A fitted model's guesses for real and hypothetical materials (not calculations).

With ML-r²SCAN+U+rVV10, we obtain for orthorhombic Fe2VO5 (010) (No. 36) an ionization potential of 5.97 eV.

Calculations on Ru2B3/ZnS(001) with ML-r2SCAN yield an interfacial energy of 1.47 J/m².

With ML-r2SCAN, we obtain for tetragonal GdBi2O4At (No. 123) an average electron effective mass of 0.198 m_e.

Calculations on orthorhombic Y16Mg37Se (111) (No. 25) with ML-r2SCAN yield a WF of 3.43 eV.

Calculations on the LaYO3/Ba0.5Sr0.5Zr0.75Sn0.25O3 interface, coherently strained to (001)-oriented CaHfO3 with an ML model of a dielectric-dependent hybrid + SOC (remark: this method failed a lab check) yield a conduction band lineup (Ba0.5Sr0.5Zr0.75Sn0.25O3 measured from LaYO3) of -1.45 eV.

With ML-r²SCAN+rVV10 with HSE06 band edges, we obtain for ZrAl3(001) (I4/mmm) on top of Bi2TeO6(010) (Cmce) (remark: this method failed a lab check) a Schottky barrier to the conduction band of 0.16 eV.

With ML-r²SCAN+rVV10 with HSE06 band edges, we obtain for TiN(001) on SrHfO3(001) (orthorhombic perovskite structure) a Schottky barrier to the conduction band of 1.29 eV.

With ML-HSE06, we obtain for Ca2Mg2P2O (I4/mmm) a predicted energy gap of 2.01 eV.

With ML-r²SCAN+rVV10, we obtain for the (010) surface of Pt4Au (Cm) a γ_surf of 2.09 J/m².

With ML-r2SCAN, we obtain for CoNi2 (P-3m1) a bare plasma frequency ωpl of 7.16 eV.

With ML-r²SCAN+rVV10 with HSE06 band edges, we obtain for the Cd(0001)/PtTe2 monolayer junction (remark: this method failed a lab check) a Schottky barrier to the conduction band of 0.54 eV.

Calculations on orthorhombic Li4CO4 (No. 36) with ML-r2SCAN yield an optical dielectric constant of 2.43.

With ML-r2SCAN, we obtain for orthorhombic ScAgOS (No. 54) an E_form of -2.06 eV atom⁻¹.

With ML-r2SCAN, we obtain for triclinic Nd6Y2Si9Ge3Se36 (No. 1) a shear modulus of 17.9 GPa.

With ML-r²SCAN+rVV10, we obtain for the GeO2(101) (rutile type)–Pt3Sn(111) interface (remark: this method failed a lab check) an interfacial work of separation of 1.31 J/m².

With ML-DD-RSH-CAM with spin-orbit coupling, we obtain for monoclinic HgCdZn2S4 (No. 7) a predicted energy gap of 2.68 eV.